Estimates, from a fitted model

Each compound, then its ML-estimated band gap [eV]
KCuBi2Se4: 0.59
ScAgTe2 (P-31m): 0.71
Sr6Nd3Al4As8P3: 1.1
Ti2ON2: 1.5
LiAlP0.4As1.6O7: 5.9
RbAg2(TaO3)3: 3.2
Eu3Si2Ag2Se8: 2.2
Ge0.57Sn0.43Bi4Te7: 0.20
Al0.81Mn0.19N: 4.0
Gd6MoO12 (R-3): 3.1
InLaTeO6: 4.1
K2Fe0.8Co0.2Ge3Se8: 1.8
BaNa0.12Cu1.88SnS4: 2.0
Nd0.08La2.92FeAlSe7: 1.3
Rb2Ga2GeS6: 3.2
Cl2MgO2Sr2: 5.6